Crystal & Symmetry & Method & Visible transmittance T$_{vis}$ at a film thickness of 10 nm [%] \\
\hline
barium scandium selenide BaSc$_{6}$Se$_{9}$ & P$\bar{3}$1m, No. 162 & ML-r2SCAN meta-GGA & 77.5 \\